Output of a DFT surrogate for known or invented materials (not first-principles results):

With ML-PBEsol, we obtain for BaMgSn2Se6 in C2/c, monoclinic a G of 12.9 GPa.
With ML-r2SCAN+rVV10, we obtain for Na2CdSiTe2Se2 in Fmm2, orthorhombic a G of 10.0 GPa.